W$_{60}$Y$_{22}$Pd$_{14}$Al$_4$ metallic glass by ML-r2SCAN meta-GGA (remark: a learned potential made the glass) -> per-atom formation energy 0.2 eV per atom
a-Si$_{10}$C$_{58}$H$_{32}$ (at.%, 2.376 g/cm3) by ML-r2SCAN+rVV10 (remark: a learned potential made the glass) -> per-atom formation energy 0.3 eV per atom
amorphous Ga58Ta31Co11 oxide by ML-r2SCAN+rVV10 (remark: a learned potential made the glass) -> per-atom formation energy -2.4 eV per atom
amorphous Ca48Y28Al24 oxynitride with 44% N by ML-r2SCAN+rVV10 (remark: a learned potential made the glass) -> per-atom formation energy -2.4 eV per atom
a-(SiO$_2$)$_{0.615}$(HfO$_2$)$_{0.344}$(Al$_2$O$_3$)$_{0.042}$ by ML-r2SCAN+rVV10 (remark: a learned potential made the glass) -> per-atom formation energy -3.2 eV per atom
a-(TiO$_2$)$_{0.514}$(SiO$_2$)$_{0.208}$(HfO$_2$)$_{0.186}$(B$_2$O$_3$)$_{0.093}$ by ML-r2SCAN+rVV10 (remark: a learned potential made the glass) -> per-atom formation energy -3.2 eV per atom
amorphous B68Zn32 oxynitride with 29% N by ML-r2SCAN+rVV10 (remark: a learned potential made the glass) -> per-atom formation energy -1.8 eV per atom
amorphous Si40Zn30P24Sc6 oxide by ML-r2SCAN+rVV10 (remark: a learned potential made the glass) -> per-atom formation energy -2.6 eV per atom
amorphous Co86P8Si6 by ML-r2SCAN meta-GGA (remark: a learned potential made the glass) -> per-atom formation energy 0.0 eV per atom
a-Si$_{38}$S$_{62}$ by ML-r2SCAN+rVV10 (remark: a learned potential made the glass) -> per-atom formation energy -0.6 eV per atom
amorphous Co73Ga27 by ML-r2SCAN meta-GGA (remark: a learned potential made the glass) -> per-atom formation energy 0.0 eV per atom
a-Y$_{0.5}$Si$_{0.5}$O$_{1.126}$N$_{0.416}$ by ML-r2SCAN+rVV10 (remark: a learned potential made the glass) -> per-atom formation energy -2.9 eV per atom